Machine-learning estimates, not calculations

According to surrogate r2SCAN+rVV10, CoAl(110) on TiSi2(001) (C49 structure) (remark: this method has passed no lab check, and failed one on pairs that react) has a work of separation of 3.44 J m⁻².
At the surrogate r2SCAN+rVV10 level, a film of cubic CoSi(100) on cuprite Cu2O(111) (remark: this method failed a lab check: work of separation) shows a work of separation of 2.19 J m⁻².
At the surrogate r2SCAN+rVV10 level, Au(001) in contact with WO3(010) (remark: this method failed a lab check: a work of adhesion's change between two substrates) shows a work of separation of 0.42 J m⁻².
At the surrogate r2SCAN+rVV10 level, I4/mmm Pt2Si(112) on Pmmn Ag3Sn(100) shows a work of separation of 2.21 J m⁻².
At the surrogate r2SCAN+rVV10 level, a film of tetragonal GeO2(110) on Ruddlesden-Popper Ba2ZrS4(110) shows a work of separation of 1.12 J m⁻².
At the surrogate r2SCAN+rVV10 level, a film of bcc Nb(100) on orthorhombic InI(111) (remark: this method failed a lab check: work of separation) shows a work of separation of 1.73 J m⁻².
At the surrogate r2SCAN+rVV10 level, a film of monoclinic TaSe3(10-2) on rhombohedral KErS2(0001) (remark: this method failed a lab check: work of separation) shows a work of separation of 0.37 J m⁻².
At the surrogate r2SCAN+rVV10 level, a film of fcc Au(110) on cubic V3Ge(110) shows a work of separation of 4.23 J m⁻².
At the surrogate r2SCAN+rVV10 level, P63/mcm Ta5N6(0001) on Pnma GeS(100) (remark: this method failed a lab check: work of separation) shows a work of separation of 2.07 J m⁻².
According to surrogate r2SCAN+rVV10, Fd-3m YRh2(111) on Fm-3m VH2(111) has a work of separation of 2.64 J m⁻².
According to surrogate r2SCAN+rVV10, a film of TiSi2(111) [Fddd] on orthorhombic PbBr2(100) (remark: this method failed a lab check: work of separation) has a work of separation of 0.35 J m⁻².
According to surrogate r2SCAN+rVV10, Pnnm CuSe2(001) on Pnma LaYO3(110) (remark: this method failed a lab check: work of separation) has a work of separation of 0.74 J m⁻².
According to surrogate r2SCAN+rVV10, a film of rutile RuO2(110) on rhombohedral KBrO3(11-20) (remark: this method failed a lab check: work of separation) has a work of separation of 1.28 J m⁻².
At the surrogate r2SCAN+rVV10 level, a film of α-W(111) on hexagonal SrPd5(0001) shows a work of separation of 4.62 J m⁻².
At the surrogate r2SCAN+rVV10 level, P4/mbm Hf3Si2(100) on Fm-3m Th(111) shows a work of separation of 2.68 J m⁻².
According to surrogate r2SCAN+rVV10, a film of hexagonal WC(10-10) on cubic LuPd(111) has a work of separation of 3.33 J m⁻².